Values estimated by a neural network:

Within ML-r2SCAN, amorphous SiO2/HfO2 with an oxide layer of 50% Sc and 50% Tc (remark: a learned potential made the glass; this method failed a lab check; the HfO2 is largely crystalline) is found to have a threshold shift of -0.22 V.